Machine-learning estimates, not calculations

Crystal  Method  Remark  W_sep [J/m²]
I4/mmm Hf3Te2(001) grown on Pnma SrCO3(101)  surrogate r2SCAN+rVV10  this method failed a lab check: work of separation  0.29
Im-3m Fe(110) grown on C2/m Sc2Si2O7(010)  surrogate r2SCAN+rVV10  this method failed a lab check: work of separation  1.06
Fd-3m LuRh2(111) grown on Fm-3m Rh(100)  surrogate r2SCAN+rVV10  -  4.7
Pm-3n Nb3Sn(100) grown on P6/mmm HfB2(0001)  surrogate r2SCAN+rVV10  -  4.52
Imma BaAg2(011) grown on Pnma IrGe(011)  surrogate r2SCAN+rVV10  -  2.02
P63/mmc Cr2AlC(0001) grown on Immm Li2PdO2(001)  surrogate r2SCAN+rVV10  this method failed a lab check: work of separation  1.9
Im-3m Cs(110) grown on Im-3m Na(100)  surrogate r2SCAN+rVV10  -  0.24
Cmcm YSi(010) grown on P63/mmc V2GaC(0001)  surrogate r2SCAN+rVV10  -  2.74